crystal  space group  method  plasma frequency [eV]
tetragonal Mg4Mn2Ni5Pd5  #123  ML-r2SCAN  4.4
orthorhombic LaMn2Zn2N2  #63  ML-r2SCAN  2.0
orthorhombic SrCaMg4Pd2  #38  ML-r2SCAN  4.4
Hf4In5Al2  P2/m  ML-r2SCAN  2.7
cubic Tb4CoAg  #216  ML-r2SCAN  1.3
cubic FeCoNiAl  #216  ML-r2SCAN  6.5
tetragonal Y10UB2Rh2C3  #139  ML-r2SCAN  1.6
orthorhombic LaPd4Al  #65  ML-r2SCAN  4.4